Learned estimates of DFT results for materials that may not exist (not calculations).

When Sr2Au3Ga in Pmm2 is calculated with ML-r²SCAN, the imaginary part of the interband dielectric function at 1.25 eV is 14.4.
We ran ML-r²SCAN on V9Te8 in P1 and found that its atomisation energy per atom is 4.06 eV atom⁻¹.
When Ti3Ga12AgB3 in Fm-3m is calculated with ML-r²SCAN, the Debye temperature θD from the average phonon frequency is 416 K.
When Cd2CuZnO4 in P4/mmm is calculated with ML-r²SCAN, the elastic stiffness C44 is 40.4 GPa.
When Pt2PdZn8 in Immm is calculated with ML-r²SCAN, the lightness in the CIE L*a*b* color space is 84.3.
When selenium incorporated on the chlorine sublattice in TaI2Cl2 in Immm is calculated with ML-r2SCAN+rVV10 with HSE06 band edges (remark: further charges may be stable), the charge-state transition level (-1/0) under the CBM is 0.84 eV.
We ran ML-r2SCAN+rVV10 and r2SCAN on ordered FeSe0.75S0.25 in Pmn21 and found that its conduction-band polaron binding energy is 14 meV.
When SrMn2S3 in Cmcm is calculated with ML-r²SCAN, the P-wave velocity VP is 4.50 km/s.
We ran ML-r2SCAN+rVV10 on B12H8Br2CoN4 in P-1 and found that its elastic stiffness C44 is 11.8 GPa.
When Y5Ni2 in C2/c is calculated with ML-r²SCAN, the volume per atom is 25.8 Å3/atom.
When ScNb3Y8 in Cm is calculated with ML-r²SCAN, the DOS at the Fermi level is 0.92 per eV per atom.
We ran ML-r2SCAN shifted to the HSE06 gap on Na2BSO4F3 in P-1 and found that its νd is 103.